amorphous Te23.8Al8.6Nb2.1O65.6 by ML-r2SCAN+rVV10 (remark: a learned potential made the glass) => E_form -1.67 eV per atom
amorphous In11.9Zn11.1Mg10.6Sn8.9O57.4 by ML-r2SCAN+rVV10 (remark: a learned potential made the glass) => E_form -1.96 eV per atom
amorphous Zr22.2Nb9.5O68.3 by ML-r2SCAN+rVV10 (remark: a learned potential made the glass) => E_form -3.40 eV per atom
amorphous Ga67Sn33 oxide by ML-r2SCAN+rVV10 (remark: a learned potential made the glass) => E_form -1.90 eV per atom
amorphous Al16.2Hf14.1Zr5.8O64 by ML-r2SCAN+rVV10 (remark: a learned potential made the glass) => E_form -3.51 eV per atom
amorphous Y24.8In15.2O60 by ML-r2SCAN+rVV10 (remark: a learned potential made the glass) => E_form -3.05 eV per atom
amorphous Ta54P39Zr7 oxide by ML-r2SCAN+rVV10 (remark: a learned potential made the glass) => E_form -2.82 eV per atom
amorphous Zn39Zr39Ta13Hf9 oxide by ML-r2SCAN+rVV10 (remark: a learned potential made the glass) => E_form -2.96 eV per atom
amorphous La31.2Sr5.9Si5.1O48N9.8 by ML-r2SCAN+rVV10 (remark: a learned potential made the glass) => E_form -3.14 eV per atom
amorphous antimony-phosphorus-tellurium-selenium (13 at.% Sb, 44 at.% P, 28 at.% Te and 15 at.% Se) by ML-r2SCAN+rVV10 (remark: a learned potential made the glass) => E_form 0.09 eV per atom
amorphous silver-bismuth-sulfur (32 at.% Ag, 21 at.% Bi and 47 at.% S) by ML-r2SCAN+rVV10 (remark: a learned potential made the glass) => E_form -0.16 eV per atom
amorphous tin-gallium-germanium-sulfur (59 at.% Sn, 12 at.% Ga, 4 at.% Ge and 25 at.% S) by ML-r2SCAN+rVV10 (remark: a learned potential made the glass) => E_form -0.09 eV per atom